compound & theory & remark & predicted gap without tail states [eV] \\
\hline
Se₀.₆₅Sb₀.₃₅ glass & ML-r2SCAN+D3 & a learned potential made the glass & 1.17 \\